Crystal	Theory	Remark	Electron barrier [eV]
TaSe₂–monolayer PtTe₂ interface	ML-r2SCAN+rVV10 with HSE06 band edges	this method failed a lab check	1.0